Rough figures, taken from calculations and perturbed at random

| Compound | Space group | System | Theory | Remark | Result |
|---|---|---|---|---|---|
| monoclinic HfO2 | P21/c | Lu_Hf-N_O complex | approximate HSE06 | the host may rearrange around Lu_Hf–N_O(+3) | association energy for Lu_Hf(-1) + N_O(+4) → Lu_Hf–N_O(+3) 1.26 eV |
| cubic diamond (C) | - | Al replacing a C atom next to a C atom at an interstitial site | approximate HSE06 | Al_C–C_i(+3) has rearranged away from the named sites; Al_C–C_i(+3) may not be converged | fixed-charge binding energy for Al_C(+1) + C_i(+1) + h⁺ → Al_C–C_i(+3) 4.61 eV |
| zinc-blende SiGe | - | vacant Ge site beside Sb on the Si site, an ordered alloy | approximate HSE06 | Sb_Si–v_Ge(-2) can rearrange into a lower defect; Sb_Si–v_Ge can rearrange into a lower defect; v_Ge(-3) can rearrange into a lower defect | association energy for Sb_Si(+1) + v_Ge(-3) → Sb_Si–v_Ge(-2) 2.27 eV |
| 4H-SiC | - | Ga on the Si sublattice as a nearest neighbour of Ga substituting for Si | approximate HSE06 | - | energy lowering upon pairing, Ga_Si(-1) + Ga_Si(-1) → Ga_Si–Ga_Si(-2) -0.85 eV |
| α-quartz SiO2 | - | nearest-neighbour pair of one Al atom in place of a host Si atom and the Ga_Si substitutional defect | approximate HSE06 | - | binding energy, neutral complex from neutral partners 0.84 eV |
| HfZrO4 | Pc | single Sc atom replacing Hf and a single Si atom replacing Hf on neighbouring sites, an ordered alloy | approximate HSE06 | - | binding energy in the neutral charge state 0.75 eV |